# Neural-network predictions for possibly hypothetical materials (not first-principles results)

Calculations on BiGaCaSrS5 (P21/c) with ML-HSE yield an electronic polarisability of 32.8 Å³ per formula unit.

With ML-r²SCAN, we obtain for Na15Nb3Ga6O23 (C2/c) an electronic polarisability of 48.6 Å³ per formula unit.